Estimates, from a fitted model

Each compound, then its ML-estimated Debye temperature θ_D [kelvin]
W₃Ni₂C, 410
ZrTl₂Te₃, 140
Ba5In4As5, 190
ScSiRh, 430
BaGe₂Rh₂, 260
NiC6, 780
Hf4Er7Si6, 300
NbSiCu₂, 370